Values estimated by a neural network for possibly hypothetical materials

formula & space group & case & method & remark & result \\
\hline
SrSiO3 & Pna21 & (010) surface, from the bulk band edges & ML-DFT (r2SCAN) & - & ionization potential (IP) 6.08 eV \\
Bi2WO6 & Aea2 & - & ML-hybrid DFT (HSE06) & - & optical dielectric constant 5.26 \\
CaSe & Fm$\bar{3}$m, no. 225 & - & ML-DFT (r2SCAN) & - & electronic dielectric permittivity ε$_{el}$ (r2SCAN meta-GGA) 5.07 \\
Sr2CdWO6 & I4/m & oxygen monovacancy, growth conditions most conducive to defect formation & ML-r2SCAN with HSE06 band edges & further charges may be stable & formation energy ΔE$_{f}$ with the Fermi level at the center of the bandgap 0.29 eV \\
2L-Mn$_{2}$CuS$_{4}$ & - & - & ML-r2SCAN+rVV10 & this method failed a lab check & reversible work of separation per unit interface area 0.446 J/m2 \\
junction between SrGeO$_{3}$ and NaSbO$_{3}$ on a (001) BiScO$_{3}$ substrate & - & - & an ML model of a dielectric-dependent hybrid + SOC & this method failed a lab check & ΔE$_{v}$ (SrGeO$_{3}$ relative to NaSbO$_{3}$) 0.77 eV \\
Rb$_{3}$Na$_{6}$As$_{2}$P & P$\bar{1}$, no. 2 & - & ML-r2SCAN+rVV10 & - & hole eff. mass 2.83 m₀ \\
Ca5Ga3Cu4S10 & P3m1 & - & ML-HSEsol & without LO-TO splitting & highest optical phonon frequency at Γ 399 cm^-1 \\